Learned estimates of DFT results for real and hypothetical materials (not simulated directly)

ML-HSE gives Cr1 O6 Sn1 Sr2 (No. 12) an electronic part of the relative permittivity (εel) of 4.75. ML-HSEsol predicts that As1 Cs1 S4 Sr1 (No. 11) has an electronic part of the relative permittivity (εel) of 3.87. ML-r2SCAN and r2SCAN+rVV10 predicts that C17H11IN6 (Cc) has an electronic part of the relative permittivity (εel) of 3.32. ML-r²SCAN gives Ca3 Na2 O9 Ta2 (No. 4) an electronic dielectric permittivity εel (r2SCAN meta-GGA) of 3.56.